# Properties predicted by machine learning for possibly hypothetical materials (not calculations)

At the ML-r2SCAN level, the trigonal Fe3CoSi4(20-21) surface (P31) shows a surface energy of 2.25 J/m^2.
At the ML model of a learned potential level, amorphous Si0.73Mg0.19Y0.08O1.77 shows a mass density (ρ) of 2.55 g/cc.
At the ML-HSE06 on a learned potential's paths level, O migration by the vacancy mechanism in Y2O3 (Ia-3) (charge: -2, path: the easiest) shows a migration barrier of 0.97 eV.
According to ML-r2SCAN+rVV10, a dilute B substitutional in hexagonal carbon (P63/mmc) has a solution energy referenced to the solute's elemental chemical potential of 1.04 eV.
According to ML-r2SCAN+D4, orthorhombic SbSe(PSe4) (P212121) has an enthalpy of formation of -0.15 eV atom⁻¹.
At the ML-r2SCAN+U level, orthorhombic LaCoInO5 (Pnma) shows an estimated band-gap energy of 0.81 eV.
According to ML-r2SCAN, the tetragonal potassium tetraperoxovanadate(102) surface (I-42m) (from the bulk band edges) has a valence band maximum below the vacuum level of 4.45 eV.
At the ML-r2SCAN level, cubic CuZn4InS8 (F-43m) shows a bulk modulus B0 of 78 GPa.
At the ML-r2SCAN with HSE06 band edges level, a Ni3Sn4 contact to CdSe (0001) (remark: this method failed a lab check) shows an n-type barrier height of -0.02 eV.
According to ML-r2SCAN, the triclinic Ho6O(-112) surface (P-1) has a WF of 3.22 eV.
At the ML-r2SCAN level, hexagonal Mg2RhAu6 (P63/mmc) shows a G of 30.8 GPa.
At the ML-r2SCAN level, H17C7N2O2 (P21/m) shows a G of 7.3 GPa.
According to ML-r2SCAN, the Ge_Y + Y_Ge antisite pair in hexagonal YTa6Ge3Mo (P6mm) (charge: 0) has a ΔE for site exchange of a nearby atom pair of 3.40 eV.
According to ML-r2SCAN, the monoclinic In2Te2O7(11-1) surface (C2/m) has a valence band maximum below the vacuum level of 6.29 eV.
At the ML-r2SCAN+rVV10 level, ScPt (111) (Pm-3m)/RbLaS2 (10-14) (R-3m) (remark: this method failed a lab check) shows an interface separation energy of 1.17 J/m^2.
According to ML-r2SCAN, trigonal BaRuSbO6 (P312) (at 300 K) has a lattice thermal conductivity without isotope scattering of 6.1 W m⁻¹ K⁻¹.